Cl6 Rb2 S1 (Fm-3m, no. 225) was studied in ML-r2SCAN+rVV10, where its ΔEf equals -1.35 eV atom⁻¹. C10H5ClF2N2OS (P-1) was studied in ML-r2SCAN+rVV10, where its compression modulus equals 13.5 GPa.